Compound	Symmetry	Case	Method	Result
tetragonal Ni6GeSe2(110)	#107	-	ML-RPBE	RPBE ΔE_ads(*H) -0.35 eV
hexagonal YRuBi(11-21)	#189	-	ML-r2SCAN	hydrogen adsorption energy calculated with the r²SCAN functional -0.94 eV
cubic Ni17Fe12(110)	#217	-	ML-r2SCAN	carbon adsorption energy calculated with the r²SCAN functional 1.93 eV
CSb3	Pmma	(100) surface	ML-RPBE	RPBE ΔE_ads(*N) 1.32 eV
Ca3Pt2	R-3	(10-11) surface	ML-RPBE	RPBE ΔE_ads(*N) 0.46 eV
tetragonal CaIr2P(001)	#141	-	ML-r2SCAN	hydrogen adsorption energy calculated with the r²SCAN functional -0.76 eV
trigonal TiPt2(10-12)	#164	-	ML-RPBE	OH adsorption energy using the revised PBE functional of Hammer, Hansen and Nørskov -1.05 eV
orthorhombic ZrRh6Sb5(010)	#65	-	ML-RPBE	RPBE ΔE_ads(*S) -0.26 eV
orthorhombic TiTa2C(100)	#65	-	ML-RPBE	RPBE ΔE_ads(*H) -1.06 eV
orthorhombic Fe2SbSi3(112)	#44	-	ML-RPBE	RPBE ΔE_ads(*N) -0.07 eV
orthorhombic Cu3TaTe2Se2(110)	#35	-	an ML model of the study of adsorption in HSE06+D4 (starting from r²SCAN+rVV10's structures)	energy of adsorption of CO from the D4-corrected HSE06 hybrid functional -1.08 eV
tetragonal Cu3SiSe4(110)	#121	-	ML-r2SCAN	oxygen adsorption energy calculated with the r²SCAN functional 0.94 eV